crystal	symmetry	case	theory	result
KSrB3O6	C2221	(110) surface, from the bulk band edges	ML-r2SCAN	ionisation energy 5.77 eV
orthorhombic InMoO6	Imm2	-	ML-r2SCAN+rVV10	predicted E_g 1.87 eV